Rough figures, taken from calculations and perturbed at random.

In the case of monolayer WSSe (Se side down) on ZrN(100), the unrelaxed work of separation from approximate r2SCAN+rVV10 is 0.88 J/m².
The predicted unrelaxed work of separation for GaSe monolayer in contact with NiSi2(111), using approximate r2SCAN+rVV10, is about 0.42 J/m².
For the unrelaxed work of separation of WS2 monolayer in contact with Ir(100), approximate r2SCAN+rVV10 yields 1.48 J/m².
Checked the approximate DFT-r2SCAN unrelaxed work of separation for the interface between Mn3Ca and amorphous SiO2 (remark: a learned potential made the glass) and got 2.30 J/m².
As for α-In2Se3 monolayer (tetrahedral In down) in contact with Ag(110), the unrelaxed work of separation with approximate r2SCAN+rVV10 comes out at 0.28 J/m².
We consider Re3Ir on amorphous ZrO2 (remark: a learned potential made the glass), for which the approximate DFT-r2SCAN unrelaxed work of separation is about 2.62 J/m².
Using approximate r2SCAN+rVV10, we find that the unrelaxed work of separation for BiOBr monolayer in contact with Re(0001) is about 1.09 J/m².
Question: For crystalline TiAlN2 on amorphous Al2O3 with 2 O/nm² between them (remark: a learned potential made the glass), what is the unrelaxed work of separation in approximate DFT-r2SCAN? Answer: about 3.80 J/m².
